Values estimated by a neural network for materials that may not exist (not first-principles results):

## BaAgRu₂O₆(001) in C2/c, no. 15, from the bulk band edges
ML-HSE06 results
ionization energy: 5.03 eV